ML estimates for materials that may not exist.

crystal; symmetry; case; theory; result
body-centered cubic Ta; -; single yttrium impurity atom; ML-DFT (r2SCAN); impurity solution energy relative to its pure element 2.10 eV
Rb4U3Si4O17; C2/m; -; ML-DFT (r2SCAN); estimated band gap Eg 0.25 eV